Predictions of a model fitted to DFT for materials that may not exist (not simulated directly)

ML-RPBE run on Mn₅SiAl₂(0 0 1) surface (#140) finished: adsorption energy of O by RPBE = -1.14 eV
ML-r2SCAN+rVV10 run on B₀.₇₅Hf₀.₂₅O₁.₆₂₅ glass (remark: a learned potential made the glass) finished: density = 4.06 g/cm³